formula & symmetry & system & theory & remark & result \\
\hline
Im-3m Ta(110) on R-3m Ba3P2O8(0001) & - & - & ML-r2SCAN+rVV10 & this method failed a lab check & work of separation 0.57 J/m² \\
interface between crystalline Ti3TaC4 and SiO2 & - & - & ML-r²SCAN & a learned potential made the glass & unrelaxed work of separation 0.73 J/m² \\
NiTe2/1L-ZrNCl & - & - & ML-r2SCAN+rVV10 & - & unrelaxed work of separation 0.22 J/m² \\
interface between crystalline Hf3WC4 and HfO2 & - & - & ML-r²SCAN & a learned potential made the glass & unrelaxed work of separation 2.05 J/m² \\
RbLaNb2O7 & P4/mmm & (101) surface, from the bulk band edges & ML-HSE06 & - & ionization potential 6.61 eV \\
Bi3Cs12CuO11 & P1, No. 1 & - & ML-HSE06 & - & estimated band gap 2.57 eV \\
Cd5O4(AsO4)2 & P-1 & neutral O vacancy, O-rich & ML-r2SCAN+U & - & formation energy 0.35 eV \\
Au9In2La & P4/nmm, No. 129 & - & ML-r²SCAN & - & formation energy -0.34 eV/atom \\
Rh with P in solid solution (600 K) & - & - & ML-r²SCAN & - & free energy of segregation to grain boundaries -1.48 eV \\
crystalline Si3CdN4 on amorphous ZrO2 with 2 O/nm² between them & - & - & ML-r²SCAN & a learned potential made the glass & unrelaxed work of separation 3.77 J/m² \\
FeB-type TiSi(001)/K(110) interface & - & - & ML-r2SCAN+rVV10 & this method failed a lab check & work of separation 0.82 J/m² \\
Pm-3m LaZn(110) on F-43m InP(111)A, fit 4 & - & - & ML-r2SCAN+rVV10 with HSE06 band edges & this method failed a lab check & electron barrier 0.29 eV \\
(0 0 1)-oriented AgLu2O10TaTe2 surface & P-1, No. 2 & - & ML-r²SCAN & - & ionization potential 5.38 eV \\
iridium (Ir) & Fm-3m, No. 225 & dilute Zn impurity & ML-r²SCAN & - & heat of solution from its element -0.20 eV \\
amorphous Ni55Ti34Al11 & - & - & ML-r²SCAN & a learned potential made the glass; the modulus is about 15% above a fully relaxed glass's & Young's modulus 122 GPa \\
Cmcm La3TaO7(001) on I4/mcm Ta2Si(101), fit 2 & - & - & ML-r2SCAN+rVV10 & this method failed a lab check & work of separation 2.24 J/m² \\
PrScN2 & R-3m & - & ML-r²SCAN & - & static dielectric constant 111 \\
Ba2Cu4Ge2OS7 & Pcca, No. 54 & - & ML-r2SCAN+rVV10 & - & electron effective mass 0.38 m_e \\
C10H11N3O3 & P-1, No. 2 & - & ML-r2SCAN+rVV10 & - & bulk modulus 14.6 GPa \\
CoLi2O4Pm & I-42m, No. 121 & - & ML-r2SCAN+U & - & formation energy -2.33 eV/atom \\
gold sesquioxide (Au2O3) & Fdd2, No. 43 & substitutional carbon on the oxygen site (C_O) & ML-HSE06 & further charges may be stable & transition level above valence band (0/-1) 2.01 eV \\
Ca3ZrP6N8O8 & P2/c & C on N's site & ML-HSE06 & further charges may be stable & transition level above valence band (0/-1) 1.64 eV \\
Sr2Ca8InBi7 & P-1 & - & ML-r2SCAN+rVV10 & - & bulk modulus 33.5 GPa \\
AsCaGa & Pnma, No. 62 & Ga–Ca exchange defect, charge: 0 & ML-r²SCAN & - & energy to exchange two nearby atoms 2.23 eV \\